Predictions of a model fitted to DFT for materials that may not exist (not first-principles results).

crystal & theory & remark & Schottky barrier height for electrons [eV] \\
\hline
monolayer InSe on Ga(010) & ML-r2SCAN+rVV10 with HSE06 band edges & this method failed a lab check & 0.28 \\
monolayer MoSe$_{2}$/Pt$_{3}$Sn(111) & ML-r2SCAN+rVV10 with HSE06 band edges & this method failed a lab check & 0.82 \\